Estimates, from a fitted model

ML-estimated average volume per atom [Å³/atom]
CsRbCl₂, 35.8
Au₂GeP₂, 18.70
Dy2CaMnO5 [Pnma], 13.22
VBi0.98Fe0.02Ca2O6 [Pc], 14.61
Mn₂Al₃H₈C₆ClO₆, 12.88
Ir₃Ge₅, 16.24
Ni₂La₅ClO₉ [Pnn2], 14.90
K3DyGe2O7, 16.51
NaF5, 13.83
DyGaGe [Cmcm], 20.2
NaH₆AsS₄NF, 14.74
Y₁.₆Sc₀.₄Te₂Se, 29.5
Ca₆Ni₃Ge₆O₅, 16.99
NaTaB₂O₆, 11.18
HoFe₀.₅Co₀.₅O₃, 10.90
Cu₁.₇Ag₀.₁S [R3̄m], 15.75
GdSb₂Ru₂, 20.1
LaNbPF3, 16.01
KCoGe2O4HSe2, 17.95
C₃HLiO₂P, 12.01
I₂O₃ (diiodine trioxide) [Pccn], 18.33
CuBr₂O₆, 14.68
K₂Ge(AsS₃)₂, 25.7
CsGdMnS₃, 27.9